tetragonal AgCu [P4/mmm] by ML-PBEsol + SOC -> ρ(300 K) 2.44 micro-ohm cm
cubic PbMgLi$_2$ [Fm-3m] by ML-DFT (r2SCAN) -> ρ(300 K) 21.3 micro-ohm cm
cubic Pd$_8$Sn$_{14}$Co$_3$Y$_7$ [F-43m] by ML-DFT (r2SCAN) -> ρ(300 K) 67 micro-ohm cm
Cd2Si [Pnma] by ML-DFT (r2SCAN) -> ρ(300 K) 31.4 micro-ohm cm
tetragonal Pt$_3$Pd$_4$Ni$_2$ [I4/mmm] by ML-DFT (r2SCAN) -> ρ(300 K) 6.5 micro-ohm cm
cubic Cd$_4$Ag$_4$K$_3$ [I-43m] by ML-DFT (r2SCAN) -> ρ(300 K) 30.5 micro-ohm cm
trigonal TaHfCN [P-3m1] by ML-DFT (r2SCAN) -> ρ(300 K) 26.1 micro-ohm cm
orthorhombic TiHf$_2$N [Cmmm] by ML-DFT (r2SCAN) -> ρ(300 K) 24.2 micro-ohm cm
monoclinic W$_{21}$S$_2$O [C2/m] by ML-DFT (r2SCAN) -> ρ(300 K) 34.8 micro-ohm cm
orthorhombic Ag$_8$CaSr$_3$Ba [Pmm2] by ML-DFT (r2SCAN) -> ρ(300 K) 16.4 micro-ohm cm
orthorhombic CoY$_3$ [Cmcm] by ML-DFT (r2SCAN) -> ρ(300 K) 146 micro-ohm cm
trigonal HfLa$_2$N$_3$ [P-3m1] by ML-DFT (r2SCAN) -> ρ(300 K) 36.6 micro-ohm cm
tetragonal Al$_8$IrLa$_2$ [P4/mmm] by ML-PBEsol + SOC -> ρ(300 K) 22.4 micro-ohm cm
MgTa2B6 [R-3m] by ML-DFT (r2SCAN) -> ρ(300 K) 10.3 micro-ohm cm
orthorhombic ordered Ta$_{0.25}$Nb$_{0.75}$C [Cmmm] by ML-DFT (r2SCAN) -> ρ(300 K) 23.2 micro-ohm cm
hexagonal Sc$_6$K$_2$Te$_9$ [P-62m] by ML-DFT-PBEsol -> ρ(300 K) 69 micro-ohm cm
orthorhombic Pd$_3$Si [Pmmn] by ML-DFT (r2SCAN) -> ρ(300 K) 12.5 micro-ohm cm
Ta2N [P-31m] by ML-DFT (r2SCAN) -> ρ(300 K) 28.5 micro-ohm cm
La5Se6 [C2/m] by ML-DFT (r2SCAN) -> ρ(300 K) 39.5 micro-ohm cm
tetragonal Au$_8$Pd$_8$InMg$_3$ [P4/mbm] by ML-DFT (r2SCAN) -> ρ(300 K) 6.6 micro-ohm cm
HfPt3 [P63/mmc] by ML-DFT (r2SCAN) -> ρ(300 K) 17.8 micro-ohm cm
rhombohedral Ba$_2$Ti$_2$Y [R-3m] by ML-DFT (r2SCAN) -> ρ(300 K) 107 micro-ohm cm
Sr3CaAl9Ir3 [Cm] by ML-DFT (r2SCAN) -> ρ(300 K) 42.5 micro-ohm cm
monoclinic Au$_{12}$Ga$_4$Y$_{11}$La$_8$ [C2] by ML-DFT (r2SCAN) -> ρ(300 K) 218 micro-ohm cm